Estimates for ideal, clean interfaces

TaB (010)/ZrSiSe (001) interface by ML-predicted r2SCAN+rVV10 -> work of separation per unit area 2.3 J/m^2
TlI (111)/MgB4 (001) interface by ML-predicted r2SCAN+rVV10 -> work of separation per unit area 0.8 J/m^2
V5Si3 (110)/Mg2Ge (110) interface by ML-predicted r2SCAN+rVV10 (remark: this method failed a lab check: work of separation) -> work of separation per unit area 2.4 J/m^2
Pm-3n V3Si(100) on Pnnm Pd2B(110) by ML-predicted r2SCAN+rVV10 -> work of separation per unit area 3.4 J/m^2
K3AuO (110)/BaZrO3 (110) interface by ML-predicted r2SCAN+rVV10 -> work of separation per unit area 0.6 J/m^2
VH2 (110)/Rb2SnCl6 (110) interface by ML-predicted r2SCAN+rVV10 (remark: this method failed a lab check: work of separation) -> work of separation per unit area 1.1 J/m^2
Hf (10-11)/MnPd (110) interface by ML-predicted r2SCAN+rVV10 -> work of separation per unit area 3.8 J/m^2
Cmcm KCuO2(010) on Pm-3m TlCl(100) by ML-predicted r2SCAN+rVV10 -> work of separation per unit area 0.5 J/m^2
Au(111) on PbO(001) (litharge structure) by ML-predicted r2SCAN+rVV10 (remark: this method failed a lab check: a work of adhesion's change between two substrates) -> interface separation energy 0.7 J/m^2
BaSnO3 (100)/IrAs3 (100) interface by ML-predicted r2SCAN+rVV10 -> work of separation per unit area 1.5 J/m^2
OsAl2 (001)/CuInO2 (01-12) interface by ML-predicted r2SCAN+rVV10 -> work of separation per unit area 2.4 J/m^2
Pm-3m Ti3InN(110) on Cmcm NiB(111) by ML-predicted r2SCAN+rVV10 -> work of separation per unit area 4.4 J/m^2
NbP (103)/Ca2Si (100) interface by ML-predicted r2SCAN+rVV10 (remark: this method failed a lab check: work of separation) -> work of separation per unit area 1.4 J/m^2
As (0001)/Mo (111) interface by ML-predicted r2SCAN+rVV10 -> work of separation per unit area 2.9 J/m^2
P4mm BaTiO3(210) on I4/mmm Th2N2Te(103) by ML-predicted r2SCAN+rVV10 -> work of separation per unit area 2 J/m^2
ZrAl3 (001)/ZrPtGe (100) interface by ML-predicted r2SCAN+rVV10 -> work of separation per unit area 3.6 J/m^2
CuZn(110) on VB(101) (CrB structure) by ML-predicted r2SCAN+rVV10 (remark: this method has passed no lab check, and failed one on pairs that react) -> interface separation energy 3.2 J/m^2
P4mm BaTiO3(100) on Fd-3m CoAl2O4(100) by ML-predicted r2SCAN+rVV10 -> work of separation per unit area 2.4 J/m^2
FeNi3 (100)/MgF2 (100) interface by ML-predicted r2SCAN+rVV10 (remark: this method failed a lab check: work of separation) -> work of separation per unit area 0.5 J/m^2
Zr5Ge3 (10-10)/YNiBi (110) interface by ML-predicted r2SCAN+rVV10 (remark: this method failed a lab check: work of separation) -> work of separation per unit area 2.6 J/m^2
Hf(0001) on B-ended W2B(001) (CuAl2 structure) by ML-predicted r2SCAN+rVV10 (remark: this method has passed no lab check, and failed one on pairs that react) -> interface separation energy 4.9 J/m^2
ZrPtGe (100)/W2B (001) interface by ML-predicted r2SCAN+rVV10 -> work of separation per unit area 4.3 J/m^2
ZrRu (110)/CuCrO2 (1-102) interface by ML-predicted r2SCAN+rVV10 (remark: this method failed a lab check: work of separation) -> work of separation per unit area 2.4 J/m^2
Fm-3m CdF2(111) on P63/mmc ScAl3C3(0001) by ML-predicted r2SCAN+rVV10 -> work of separation per unit area 1.7 J/m^2
YSF (0001)/CaSe (100) interface by ML-predicted r2SCAN+rVV10 -> work of separation per unit area 0.9 J/m^2
Hf2S (0001)/Bi2Te3 (0001) interface by ML-predicted r2SCAN+rVV10 (remark: this method failed a lab check: work of separation) -> work of separation per unit area 1.9 J/m^2
I4/m Nb5Se4(110) on P-3m1 SnSe2(0001) by ML-predicted r2SCAN+rVV10 (remark: this method failed a lab check: work of separation) -> work of separation per unit area 0.6 J/m^2
Ta (110)/Zr5Te4 (110) interface by ML-predicted r2SCAN+rVV10 -> work of separation per unit area 2.1 J/m^2
Bi2MgO6 (100)/Xe (100) interface by ML-predicted r2SCAN+rVV10 -> work of separation per unit area 0.2 J/m^2
NiB (110)/Ti2C (111) interface by ML-predicted r2SCAN+rVV10 -> work of separation per unit area 5.1 J/m^2
BaSnF6 (01-12)/Zr3GeO8 (001) interface by ML-predicted r2SCAN+rVV10 -> work of separation per unit area 1.1 J/m^2
Mo (110)/HfS3 (001) interface by ML-predicted r2SCAN+rVV10 (remark: this method failed a lab check: work of separation) -> work of separation per unit area 3 J/m^2